ML-r²SCAN, quasi-harmonic to first order predicts that orthorhombic Ti3FeC4 (Cmmm) has a mean linear thermal expansion coefficient at 300 K from r2SCAN of 6.6 10⁻⁶/K.
ML-r²SCAN+rVV10 gives Mo(110) on C-ended W2C(110) (ζ-Fe2N structure) (remark: this method failed a lab check) a work of separation of 4.44 J/m^2.
ML-HSE06 predicts that tetragonal Na3Mg2F7 (I4/mmm) has an ε∞ of 1.88.
ML-r²SCAN predicts that a pair of Cd_Cu and Cu_Cd antisite defects in hexagonal PrCuCd (P-62m) (charge: 0) has a formation energy of a close antisite pair of 0.54 eV.
ML-r²SCAN predicts that Sc3Rh4Sb (R-3m) has an E_f of -0.96 eV/atom.
ML-r²SCAN with hybrid band edges predicts that monolayer MoSe2 with an amorphous Zr0.6Ta0.4O2.2 overlayer (remark: a learned potential made the glass; this method failed a lab check) has an electron injection barrier of 1.06 eV.
ML-r²SCAN predicts that LiMg2Co2SnN5 (P-43m) has a direction-averaged phonon thermal conductivity of the isotopically pure crystal at 300 K from the Boltzmann transport equation with r2SCAN of 30.6 W m⁻¹ K⁻¹.
ML-r²SCAN gives the (001) surface of Sr4La6IrPd39In10 (Pmm2) a surface energy γ of 1.03 J/m^2.